Predictions of a model fitted to DFT (not calculations):

We ran ML-vdW-DF3-opt2 on YO2 in P63/mcm and found that its formation enthalpy is -3.0 eV per atom.